Machine-learning estimates, not calculations

With estimated r2SCAN, we obtain for the P interstitial carrying total charge +5 in wurtzite GaN a migration barrier of 2.38 eV.
With surrogate r2SCAN, we obtain for interstitial I [-1] in ZrO2 (monoclinic) a kinetic barrier to long-range diffusion of 1.75 eV.
With ML-predicted HSE06, we obtain for the Ta_W substitutional defect next to one Mg atom in place of a host W atom in 2H-WS2 an energy lowering upon pairing, Mg_W(-2) + Ta_W(-1) → Mg_W–Ta_W(-3) of -1.1 eV.
Calculations on Cl on F's site next to Na on Ca's site in cubic CaF2 with estimated HSE06 (remark: shallow levels aren't counted) yield a thermodynamic charge transition level (+1/0) from the valence band of 1.76 eV.
Calculations on a complex of an extra, interstitial C atom and a F interstitial in wurtzite ZnO with ML-HSE06 (remark: shallow levels aren't counted) yield a transition level for +1/0 relative to the VBM of 1.82 eV.
With ML-predicted HSE06, we obtain for the nearest-neighbour pair of P on the In sublattice and W substituting for In in bixbyite In2O3 [Ia-3] a binding energy in the neutral charge state of 0.88 eV.
With surrogate HSE06, we obtain for aluminum on the silicon site next to magnesium at a zirconium site in zircon (ZrSiO4) (remark: shallow levels aren't counted) a transition level above valence band (0/-1) of 0.91 eV.
Calculations on a nearest-neighbor pair of Te in place of one O atom and P replacing a La atom in A-La2O3 with estimated HSE06 yield an energy gain upon P_La(+2) + Te_O(+2) → P_La–Te_O(+4) of 1.09 eV.
Calculations on interstitial N immediately neighbouring substitutional Al on the Hf site in monoclinic HfO2 [P21/c] with ML-estimated HSE06 yield a binding energy (attraction positive) for Al_Hf(-1) + N_i(-3) → Al_Hf–N_i(-4) of -0.15 eV.
Calculations on a S_O substitution beside Re in place of one Ti atom in rutile TiO2 [P42/mnm] with ML-predicted HSE06 (remark: shallow levels aren't counted) yield a transition level for +2/+1 relative to the VBM of 2.42 eV.
With ML-HSE06, we obtain for the Si_B-W_B pair in bulk hexagonal BN a binding energy of the pair in charge state +4 of -2.28 eV.
Calculations on Zn on the Si sublattice as a nearest neighbour of one C atom in place of a host O atom in alpha-quartz SiO2 [P3221] with ML-HSE06 (remark: shallow levels aren't counted) yield a ε(-1/-2) above the valence band maximum of 5.52 eV.
Calculations on the Li_Al-Te_O complex in θ-Al2O3 with ML-predicted HSE06 (remark: shallow levels aren't counted) yield an energy of the -1/-2 transition below the conduction band bottom of 3.21 eV.
With ML-estimated HSE06, we obtain for the Y_Ga-V_Ga pair in CuAu-type InGaAs2 (an ordered alloy) (remark: shallow levels aren't counted) a transition level below conduction band (-1/-2) of 0.26 eV.
Calculations on a vanadium interstitial paired with a Na interstitial in diamond (carbon) with estimated HSE06 yield a binding energy (positive if they attract) (Fermi level at the valence band's top) of -1.23 eV.
Calculations on the Co_C-V_Si complex in 3C-SiC with estimated HSE06 yield a binding energy (attraction positive) for Co_C(0) + v_Si(-1) → Co_C–v_Si(-1) of 4.62 eV.
With ML-predicted HSE06, we obtain for a complex of N in place of one O atom and a F atom at an interstitial site in rutile SnO2 [P42/mnm] a complex binding energy, N_O(+4) + F_i(0) → N_O–F_i(+4) of 1.84 eV.
With ML-HSE06, we obtain for a complex of La substituting for Zr and an extra, interstitial K atom in HfZrO4 [Pc] (an ordered alloy) a charge-conserving binding energy for La_Zr(-1) + K_i(+1) → La_Zr–K_i(0) of 0.29 eV.
Calculations on a defect pair of vanadium in an interstitial position and a substitutional O atom in diamond cubic silicon with surrogate DFT-HSE06 (remark: shallow levels aren't counted) yield a transition level below conduction band (0/-1) of 0.12 eV.
With estimated HSE06, we obtain for the Sb_Ge-C_i pair in diamond-cubic Ge [Fd-3m] a stabilization energy of the pair in Sb_Ge(+1) + C_i(0) → Sb_Ge–C_i(+1) of 0.24 eV.
With estimated HSE06, we obtain for the B_Ge-Br_Si pair in SiGe, ordered as zinc blende (the real alloy is random) a binding energy (positive if they attract) (B_Ge(-1) + Br_Si(+3) → B_Ge–Br_Si(+2)) of 1.08 eV.
Calculations on interstitially diffusing Ge, q = -2 in AlAs (zinc-blende) with ML-predicted HSE06 yield a diffusion barrier of 1.18 eV.
With ML-estimated r2SCAN, we obtain for vacancy-mediated S diffusion in GeO2 [P42/mnm] (rutile, on O's site, paired with a vacancy of O, charge 0) a hopping barrier for long-range diffusion of 3.68 eV.
Calculations on Be on Si's site next to interstitial H in beta-Si3N4 with ML-predicted HSE06 yield an energy released by the reaction Be_Si(-2) + H_i(+1) → Be_Si–H_i(-1) of 2.48 eV.
Calculations on the first-neighbour pair formed by substitutional Si on the La site and Ni at an interstitial site in rhombohedral LaAlO3 with ML-predicted HSE06 yield an energy released by the reaction Si_La(-1) + Ni_i(0) → Si_La–Ni_i(-1) of 1.71 eV.
Calculations on the first-neighbour pair formed by substitutional Cl on the As site and the As interstitial in zinc-blende GaAs with ML-estimated HSE06 yield an energy released by the reaction Cl_As(+2) + As_i(-1) → Cl_As–As_i(+1) of 1.74 eV.
With surrogate HSE06, we obtain for a complex of As on the O site and a Ga atom occupying a Mg site in MgO [Fm-3m] (remark: shallow levels aren't counted) a transition level below conduction band (+3/+2) of 5.81 eV.
Calculations on the B_In-Ba_In complex in InGaZnO4 [P2/m] (an ordered alloy) with ML-estimated HSE06 yield a binding energy, neutral complex from neutral partners of 1.04 eV.
Calculations on Cu on In's site next to Sn on In's site in zinc-blende InP with estimated HSE06 yield a binding energy of the complex formed via Cu_In(-2) + Sn_In(+1) → Cu_In–Sn_In(-1) of 0.57 eV.
Calculations on interstitial lithium beside silver at a gallium site in beta-Ga2O3 [C2/m] with surrogate HSE06 yield a binding energy (positive if they attract) (Ag_Ga(-2) + Li_i(+1) → Ag_Ga–Li_i(-1)) of 1.34 eV.
With ML-predicted HSE06, we obtain for interstitial molybdenum diffusion in BAs [F-43m] (zinc-blende, charge +4) a migration barrier of 2.72 eV.
With ML-predicted HSE06, we obtain for the Fe-on-Al substitution directly beside the Al vacancy in wurtzite AlN (remark: shallow levels aren't counted) a location of ε(-1/-2) above the valence band edge of 2.38 eV.